Surrogate-model predictions

Cu_i–Ta_Zr in monoclinic zirconia (P21/c, no. 14) was studied in estimated DFT-HSE06, where its complex binding energy (Ta_Zr^• + Cu_i^• → (Ta_Zr–Cu_i)^••, positive = bound) equals -0.01 eV. Within surrogate DFT-HSE06, Mn_Zn–Be_In in monoclinic IGZO (InGaZnO4) (P2/m, no. 10) (ordered mixed crystal) is found to have a complex binding energy (Be_In^× + Mn_Zn^• → (Be_In–Mn_Zn)^•, positive = bound) of 0.55 eV. Within estimated DFT-HSE06, Cu_i–I_O in θ-alumina (C2/m, no. 12) is found to have a complex binding energy (I_O^•• + Cu_i^•• → (I_O–Cu_i)^••••, positive = bound) of -1.03 eV. In_Al–Hf_Al in wurtzite aluminum nitride (P63mc, no. 186) was studied in ML-estimated DFT-HSE06, where its complex binding energy (Hf_Al^• + In_Al^× → (Hf_Al–In_Al)^•, positive = bound) equals -0.02 eV. Cu_i–V_Hf in monoclinic hafnium oxide (P21/c, no. 14) was studied in surrogate DFT-HSE06, where its complex binding energy (E_F at the CBM, positive = bound) equals 1.54 eV. Within surrogate DFT-HSE06, Mn_i–In_Si in diamond cubic silicon is found to have a complex binding energy (neutral defects, positive = bound) of 1.54 eV. Within ML-predicted DFT-HSE06, Sc_Hf–Be_Zr in monoclinic HZO (HfZrO4) (Pc, no. 7) (ordered mixed crystal) is found to have a complex binding energy (E_F at midgap, positive = bound) of -0.16 eV. V_Ga–La_Ga in zinc-blende gallium arsenide (F-43m, no. 216) was studied in estimated DFT-HSE06, where its complex binding energy (E_F at the VBM, positive = bound) equals 0.66 eV. Al on Si's site next to Be on Si's site in 3C-SiC (F-43m) was studied in ML-DFT-HSE06, where its complex binding energy (E_F at the VBM, positive = bound) equals 0.19 eV. Within ML-DFT-HSE06, Ta_In–Mg_In in bixbyite indium oxide is found to have a complex binding energy (neutral defects, positive = bound) of 2.74 eV. Within ML-DFT-HSE06, P_O–B_Ga in beta-gallium oxide (C2/m, no. 12) is found to have a complex binding energy (neutral defects, positive = bound) of 0.91 eV. Y_Ge–Mg_Ge in quartz-type germanium dioxide was studied in ML-DFT-HSE06, where its complex binding energy (Mg_Ge^× + Y_Ge′ → (Mg_Ge–Y_Ge)′, positive = bound) equals 1.59 eV. Within estimated DFT-HSE06, interstitial Cu next to interstitial H in wurtzite GaN (P63mc) is found to have a complex binding energy (Cu_i^• + H_i′ → (Cu_i–H_i)^×, positive = bound) of 1.28 eV. Te_Ge–C_Ge in diamond-cubic germanium was studied in ML-estimated DFT-HSE06, where its complex binding energy (C_Ge^× + Te_Ge^•• + 2 e⁻ → (C_Ge–Te_Ge)^×, positive = bound) equals 0.42 eV. Within ML-estimated DFT-HSE06, Mg on Zn's site next to Mn on Zn's site in wurtzite ZnO (P63mc) is found to have a complex binding energy (Mg_Zn^× + Mn_Zn^× → (Mg_Zn–Mn_Zn)^×, positive = bound) of 0.02 eV. Within ML-DFT-HSE06, C_Si–Be_Ge in zinc-blende SiGe (ordered mixed crystal) is found to have a complex binding energy (neutral defects, positive = bound) of -0.07 eV.